At the ML-HSE06 + SOC level, an Al0.8125In0.1875As/Ga0.1875Al0.8125As heterostructure grown on AlP(110) (remark: this method failed a lab check) shows a barrier height for electrons going from In0.1875Al0.8125As to Al0.8125Ga0.1875As of 0.13 eV.
According to ML-HSE06 + SOC, In0.375Ga0.625As0.3125P0.6875/In0.125Al0.875As on GaAs(110) (remark: this method failed a lab check) has a barrier height for electrons going from In0.375Ga0.625As0.3125P0.6875 to In0.125Al0.875As of 0.04 eV.
At the ML-HSE06 + SOC level, an In0.6875Ga0.3125As0.25P0.75/In0.5625Ga0.4375As0.0625P0.9375 heterostructure grown on InP(001) (remark: this method failed a lab check) shows a barrier height for electrons going from In0.6875Ga0.3125As0.25P0.75 to In0.5625Ga0.4375As0.0625P0.9375 of 0.18 eV.
According to ML-HSE06 + SOC, an In0.125Ga0.875As0.5625P0.4375/Al0.875In0.125As heterostructure grown on In0.0625Ga0.9375As(001) (remark: this method failed a lab check) has a barrier height for electrons going from In0.125Ga0.875As0.5625P0.4375 to In0.125Al0.875As of 0.11 eV.
According to ML-HSE06 + SOC, In0.1875Al0.8125As0.25Sb0.75/Al0.375Ga0.625As on InP(001) (remark: this method failed a lab check) has a barrier height for electrons going from In0.1875Al0.8125As0.25Sb0.75 to Al0.375Ga0.625As of -0.34 eV.
According to ML-HSE06 + SOC, In0.375Ga0.625As0.8125Sb0.1875/Hg0.1875Zn0.5Cd0.3125Se on InP(001) (remark: this method failed a lab check) has a barrier height for electrons going from In0.375Ga0.625As0.8125Sb0.1875 to Hg0.1875Zn0.5Cd0.3125Se of -0.03 eV.
According to ML-HSE06 + SOC, In0.1875Ga0.8125As0.5Sb0.5/InP0.8125Sb0.1875 on InP(110) (remark: this method failed a lab check) has a barrier height for electrons going from In0.1875Ga0.8125As0.5Sb0.5 to InP0.8125Sb0.1875 of -0.14 eV.
According to ML-HSE06 + SOC, an Al0.625In0.375As/CdSe heterostructure grown on Zn0.125Cd0.875Se(001) (remark: this method failed a lab check) has a barrier height for electrons going from In0.375Al0.625As to CdSe of -0.68 eV.